Estimated by a model fitted to DFT

With ML-estimated r²SCAN+rVV10, we obtain for Pm-3n Mo3Ga(110) on Fm-3m Co2FeAl(110) a work of separation of 4.6 J/m².